# Predictions of a model fitted to DFT for real and hypothetical materials

Ta5Ga2C3 (space group Cmmm) | ML-DFT (r2SCAN) | shear modulus: 131 GPa